At the ML-r2SCAN level, a CrFeAl$_4$(212) slab [P4/mmm] shows a work function of 4.24 eV.

According to ML-PBEsol+U, FeP2O7 [P-1] has a static dielectric constant of 10.8.

According to ML-r2SCAN+rVV10, BeSn$_7$Te$_{14}$F$_{16}$ [P2/c] has a mean electron effective mass of 0.65 electron masses.

At the ML-HSE06 level, Rb$_3$Sc$_8$S$_{12}$ [C2/m] shows a predicted band gap of 0.00 eV.

According to ML-HSE06, a BaCa$_2$PtO$_5$(100) slab [Immm] (from the bulk band edges) has an ionization potential of 3.75 eV.

At the ML-r2SCAN+rVV10 level, P4$_2$/mnm iridium oxide (110) covered by R$\bar{3}$m antimony (0001) (remark: this method failed a lab check) shows a work of separation of 1.70 J/m².

At the ML-r2SCAN level, a dilute solid solution of tungsten in Ta [P4$_1$32] shows a heat of solution from its element of -0.12 eV.

At the ML-r2SCAN+rVV10 level, Au3SeF [Pmma] shows a formation energy of -0.30 eV per atom.

At the ML-r2SCAN level, the (210) surface of SnGe [Fm-3m] shows a work function of 4.40 eV.

At the ML-r2SCAN with HSE06 band edges level, VNi$_3$ on top of silicon (110), with Au segregated at the interface (remark: this method failed a lab check) shows an electron barrier of 0.61 eV.

According to ML-r2SCAN+rVV10, tin-selenium glass (50 at.% Sn and 50 at.% Se) (remark: a learned potential made the glass) has a Young's modulus of 28.2 GPa.

According to ML-r2SCAN, a Si$_{64}$C(110) slab [Cmm2] (from the bulk band edges) has an ionization potential of 4.95 eV.